Estimates from a network trained on simulations for materials that may not exist (not calculations):

ML-r2SCAN with HSE06 band edges run on PdGa/c-BN(001) stack (remark: this method failed a lab check) finished: n-type Schottky barrier height = 3.2 eV
ML-r2SCAN with HSE06 band edges run on Ti₂Pd/O-terminated diamond(111) stack (remark: this method failed a lab check) finished: n-type Schottky barrier height = 3.0 eV
ML-r2SCAN with HSE06 band edges run on Cr₃Ge/Cd₂SeTe(110) stack (remark: this method failed a lab check) finished: n-type Schottky barrier height = -0.1 eV
ML-r2SCAN with HSE06 band edges run on Pd₃B/Ga₂AsP(110) stack (remark: this method failed a lab check) finished: n-type Schottky barrier height = 1.1 eV
ML-r2SCAN with HSE06 band edges run on ditantalum boride/silicon(110) stack (remark: this method failed a lab check) finished: n-type Schottky barrier height = 0.4 eV
ML-r2SCAN with HSE06 band edges run on α-FeSi₂/aluminum nitride (0001) stack (remark: this method failed a lab check) finished: n-type Schottky barrier height = 2.4 eV
ML-r2SCAN with HSE06 band edges run on scandium dodecaboride/diamond(100) stack (remark: this method failed a lab check) finished: n-type Schottky barrier height = 4.6 eV
ML-r2SCAN with HSE06 band edges run on hafnium diboride/zinc sulfide (001) stack (remark: this method failed a lab check) finished: n-type Schottky barrier height = 0.9 eV